Values estimated by a neural network for real and hypothetical materials

When Ga2Na2SiS6 in #43 is calculated with ML-DFT (r2SCAN), the hole mass is 2.59 m_e. We ran ML-r2SCAN+rVV10, averaged at 300 K on weberite-type AlZnNa2F7 and found that its mean hole mass is 2.59 mₑ. We ran ML-r2SCAN+rVV10 on Au3NbTe4 in P-43m and found that its hole mass is 0.43 m_e. When RbNaCrO4 (rubidium sodium chromium oxide) in #14 is calculated with ML-DFT (r2SCAN), the hole mass is 10.8 m_e. When Na2WO6H6 in #148 is calculated with ML-DFT (r2SCAN), the hole mass is 13.1 m_e. When SrY2PdO5 in P4/mbm is calculated with ML-DFT (r2SCAN), the hole mass is 3.03 m_e. We ran ML-r2SCAN+U+rVV10 on Rb3CoCl5 in I4/mcm and found that its hole mass is 7.2 m_e. We ran ML-r2SCAN+rVV10 on GaTiO6As in #12 and found that its hole mass is 3.6 m_e. We ran ML-DFT (r2SCAN) on ZrSnSiO6 in C2/m and found that its hole mass is 2.56 m_e. When ScBaO2Cl in #63 is calculated with ML-r2SCAN+rVV10, averaged at 300 K, the mean hole mass is 2.35 mₑ. We ran ML-DFT (r2SCAN) on Pb2TiO6 (lead titanium oxide) in #60 and found that its hole mass is 3.5 m_e. When Mg2ZnV2O8 (magnesium zinc vanadium oxide) in #64 is calculated with ML-r2SCAN+U, the hole mass is 3.05 m_e. When ZnCO3·5H2O in P1 is calculated with ML-r2SCAN+rVV10, the hole mass is 12.3 m_e. We ran ML-DFT (r2SCAN) on AgCuTiS3 (silver copper titanium sulfide) in #63 and found that its hole mass is 0.57 m_e. We ran ML-DFT (r2SCAN) on Sr3YAl3S9 in #5 and found that its hole mass is 1.94 m_e. We ran ML-r2SCAN+rVV10 on ZrSi2S6 in C2/c and found that its hole mass is 1.36 m_e.